Output of a DFT surrogate for possibly hypothetical materials

VZrS$_6$ in Pm by ML-r2SCAN+rVV10 and r2SCAN → hole effective mass including the polaron correction 1.68 mₑ
orthorhombic RuGa$_2$(001)/orthorhombic KO(111) heterojunction by ML-r2SCAN+rVV10 with HSE06 band edges → conduction band lineup (RuGa$_2$ measured from KO) -2.56 eV